Estimates, from a fitted model

Columns: ML-estimated formation energy [eV/atom]; ML-estimated linear thermal expansion coefficient [ppm/°C]; ML-estimated Debye temperature [kelvins]
SnBa2 -0.68, 20.2, 140
Tb2C9O12 -1.55, 12.3, 310
NaMn6 0.02, 22.5, 360
GeAsSe2 -0.25, 17.0, 210
MoCl2O2 -1.48, 25.0, 220
SeS2 0.00, 31.3, 160
Sm0.9La0.1CoO2.982 -2.61, 9.7, 480
RhGa6LuSc3 -0.74, 13.9, 340
EuBa2H6 -0.63, 17.5, 250
MgNi2O3 -1.87, 11.3, 660
Zr2H6Se7O24 -1.34, 21.1, 290
Mg0.81Mn0.19O -2.89, 11.2, 800
CdDy3Br11 -1.94, 24.5, 140
Pt0.0742Ga0.8528Ge -0.13, 13.3, 320
NbAl1.5Cu0.5 -0.46, 9.9, 530
PtAg2Br6 -0.43, 28.2, 120
Ge17Sb4 0.04, 9.1, 270
Sc2Cd7Se7S3 -1.02, 7.3, 200
HoSr3 0.04, 22.0, 140
SnGd2O5 -3.17, 8.3, 380
RbHCl2 -1.54, 39.7, 180
Cu3SiO4 -1.54, 7.6, 380
Sn2MgO5 -2.22, 7.3, 510
Y5As3 -1.38, 11.9, 300